Estimated by a model fitted to DFT

hexagonal dihafnium sulfide (0001) on an orthorhombic nickel monosilicide (111) substrate / surrogate r2SCAN+rVV10 / ideal work of separation (W_sep) 4.7 J m⁻²
gold(001)/α-cristobalite-type silica(001) interface / surrogate r2SCAN+rVV10 (remark: this method failed a lab check: a work of adhesion's change between two substrates) / separation work 1.2 J m⁻²
I4/mmm NbGa3(001) on Fd-3m HfW2(111) / surrogate r2SCAN+rVV10 / ideal work of separation (W_sep) 4.9 J m⁻²
CuPd(110)/cobalt disilicide (111) interface / surrogate r2SCAN+rVV10 (remark: this method has passed no lab check, and failed one on pairs that react) / separation work 3.7 J m⁻²
Al3Sc(111)/sodium oxide (110) interface / surrogate r2SCAN+rVV10 (remark: this method failed a lab check: a work of adhesion's change between two substrates) / separation work 1.3 J m⁻²
rhombohedral Pt3Te4(0001) on a tetragonal Ti5Se4(100) substrate / surrogate r2SCAN+rVV10 / ideal work of separation (W_sep) 0.5 J m⁻²
Os(0001) on Ta2O5(100) (B-type pentoxide structure) / surrogate r2SCAN+rVV10 (remark: this method failed a lab check: a work of adhesion's change between two substrates) / separation work 1.3 J m⁻²
hexagonal NdGa2(0001) on a t-ZrO2(100) substrate / surrogate r2SCAN+rVV10 (remark: this method failed a lab check: work of separation) / ideal work of separation (W_sep) 1.8 J m⁻²